Estimates for ideal, clean interfaces

- Hf(0001) on a NiSb₂(110) substrate: estimated r2SCAN+rVV10 ideal work of separation (W_sep) 3.44 J/m²
- Bi₄Se₃(0001) on a CoSi₂(111) substrate: estimated r2SCAN+rVV10 ideal work of separation (W_sep) 0.78 J/m²
- Im-3m Ta(110) on Pm-3m Ba3SnO(110): estimated r2SCAN+rVV10 ideal work of separation (W_sep) 1.35 J/m²
- CdO(100) on a ZnSb₂O₆(100) substrate: estimated r2SCAN+rVV10 ideal work of separation (W_sep) 0.81 J/m²